crystal & space group & system & theory & remark & result \\
\hline
Y$_3$CaSe$_2$ & Immm & - & ML-r2SCAN & - & phonon-limited resistivity at 300 K 66 μΩ cm \\
Rb$_2$Ti$_2$Se$_5$ & C222 & - & ML-r2SCAN & - & electronic permittivity by r2SCAN 7.2 \\
interface of CdS with ZnTe on a (001) ZnTe substrate & - & - & ML-HSE06+SOC & this method failed a lab check & hole barrier from the first layer into the second -1.2 eV \\
NaLiTa2S4 & P-3m1 & (01-11) surface & ML-r2SCAN & - & surface energy 1.0 J/m2 \\
Sc$_3$WCu(110) surface & I4mm & - & ML-r2SCAN & - & work function 3.6 eV \\
Eu$_6$OsO$_{12}$ & R$\bar{3}$ & - & ML-r2SCAN & - & plasma frequency 0.4 eV \\
amorphous Ta-Al-Ti-O-N (cation ratio Ta:Al:Ti = 49:42:9, N/(N+O) = 0.33) & - & - & an ML model of a learned potential & - & density 5.9 g/cm³ \\
amorphous Hf41La31Al19Co9 oxide & - & - & ML-r²SCAN+rVV10 & a learned potential made the glass & density 7.1 g/cm³ \\
amorphous B-Hf-O-N (cation ratio B:Hf = 65:35, N/(N+O) = 0.42) & - & - & ML-r²SCAN+rVV10 & a learned potential made the glass & Young's modulus 107 GPa \\
MgSn2Se3 & Imm2 & - & ML-HSE06 & - & predicted band gap 0.4 eV \\
La$_3$CeP$_2$H$_6$ & P4$_1$2$_1$2 & - & ML-r2SCAN & - & mean electron effective mass 1.2 m_e \\
Ca$_4$Pt$_2$Au & R$\bar{3}$m & - & ML-r2SCAN & - & bulk modulus 55 GPa \\
Mg$_3$MnO$_2$(BO$_3$)$_2$(100) surface & C2/m & from the bulk band edges & ML-HSE06 & - & ionization energy 7.6 eV \\
cesium hydrogen selenate & P2$_1$/c & - & ML-r2SCAN & without LO-TO splitting & highest zone-center phonon frequency 2944 cm-1 \\
Pnma SrGd$_2$O$_4$ (100)/Pm$\bar{3}$m BaSnO$_3$ (100) heterostructure, fit 3 & - & - & ML-r²SCAN+rVV10 with HSE06 band edges & 4f levels left out & valence offset (film less substrate) 0.7 eV \\
C7H4AtN & P21/c & - & ML-r²SCAN+rVV10 & - & predicted band gap 2.5 eV \\
P$\bar{4}$m2 InGaP$_2$ (112) [zincblende (110)] on a Fm$\bar{3}$m PbSe (100) substrate & - & - & ML-r²SCAN+rVV10 & this method failed a lab check & work of separation 0.5 J/m² \\
ErCuS$_2$ & P2 & - & ML-r²SCAN+rVV10 & 4f levels left out & predicted band gap 1.5 eV \\
HfZrSi & Fmmm & - & ML-r2SCAN & - & bulk modulus 140 GPa \\
zinc-blende magnesium telluride & - & O at the Te position & ML-r²SCAN+rVV10 with HSE06 band edges & further charges may be stable & transition level above valence band (+1/0) 0.1 eV \\
BiNi$_2$O$_2$(AsO$_4$) & Cmc2$_1$ & - & ML-r²SCAN+rVV10 & - & mean electron effective mass 1.5 m_e \\
Y2OSe2 & C2/c & - & ML-vdW-DF-cx & - & predicted band gap 1.9 eV \\
Ca$_2$Mg$_2$H$_6$O & P4$_2$/nmc & Ca vacancy, in the growth that favours it most & ML-r²SCAN with HSE06 band edges & further charges may be stable & formation energy with Fermi level in mid gap 2.5 eV \\
NiAl (110)/YVO$_4$ (110) interface & - & - & ML-r²SCAN+rVV10 with HSE06 band edges & - & electron barrier 0.3 eV \\
film of Zr$_{0.8}$Tb$_{0.2}$O$_{1.9}$ on GaN & - & - & ML-r²SCAN with hybrid band edges & a learned potential made the glass; this method failed a lab check; 4f levels left out & electron barrier 1.4 eV \\
Pd2SeS & C2/c & - & ML-r²SCAN+rVV10 & - & formation energy -0.3 eV/atom \\
Sc$_3$VO$_6$ & R$\bar{3}$ & - & ML-r²SCAN+U & - & bulk modulus 186 GPa \\
amorphous SiO$_2$–HfO$_2$ dielectric stack incorporating a layer of Ho–Th–O with cation fractions of 75% Ho and 25% Th & - & - & ML-r2SCAN & a learned potential made the glass; this method failed a lab check; the HfO2 is largely crystalline & threshold shift -0.34 V \\
Nb$_6$Cr$_{24}$As$_9$P$_{14}$ & P4/nmm & - & ML-r2SCAN & - & formation energy -0.5 eV/atom \\
NaCSO3Cl3·H2O & P21/c & - & ML-r²SCAN, quasi-harmonic to first order & - & mean linear thermal expansion at 300 K by r2SCAN 30 10⁻⁶/K \\
Li2ZnSiSe2S2 & Ccce & - & ML-HSE06 & without LO-TO splitting & highest zone-center phonon frequency 524 cm-1 \\
Ni (001)/Ga-terminated Ti$_2$GaC (0001) interface & - & - & ML-r²SCAN+rVV10 & this method failed a lab check & work of separation 4.3 J/m² \\